# Predictions of a model fitted to DFT (not calculations)

- Ca5Fe2Zn (I4/mcm, #140): ML-r²SCAN Poisson ratio 0.281
- Ba2ZrSi (Pbcn, #60): ML-r²SCAN hydrostatic bulk modulus 21 GPa
- YPt4Se (F-43m, #216): ML-r²SCAN interband ε2 (1 eV) 28.4
- TaNb2La (P42/mmc, #131): ML-r²SCAN interband ε2 (1 eV) 52.9
- NaCrSi2O6 (P21/c, #14): ML-r2SCAN+U distance to the next conduction band of its spin 0.00 eV
- CaLaZn2Cu2Au2 (Pmm2): ML-r²SCAN sunlight absorbed by an opaque piece 31.6 %
- La4Ni2Mn5 (C2/m, #12): ML-r²SCAN reflectance (633 nm) 57.9 %
- SrGeAsIr2 (I4/mmm): ML-r²SCAN colour CIELAB (L*) 73.0
- Bi2Ge2S5 (R3m, #160): ML-r2SCAN+rVV10 and r2SCAN hole polaron binding 27.5 meV
- Rh5Zn (Cmmm, #65): ML-r²SCAN least unscreened plasma energy over polarisations 4.11 eV
- Ca8Mg36In12Ni15Pd5 (Amm2, #38): ML-r²SCAN spin polarisation at Fermi level -3 %
- Mg5Zr3Ti2O15 (Cm): ML-r²SCAN predicted least direct gap with spin-orbit coupling 3.68 eV
- Hg6Se5S (C2/m), Br on Se's site: ML-r2SCAN with HSE06 band edges (remark: further charges may be stable) transition level below conduction band (+1/0) 0.00 eV
- Cr2GeO5 (I41/amd, #141): ML-r2SCAN+U largest atomic moment 2.44 μB
- Co9Ni3B8 (P4/mmm, #123): ML-GGA-PBEsol size of the spin polarisation at Fermi level 4.6 %
- CuZn8Sn2 (P4/mmm, #123): ML-r²SCAN resistivity times mean free path along best axis 9.3 ×10⁻¹⁶ Ω m²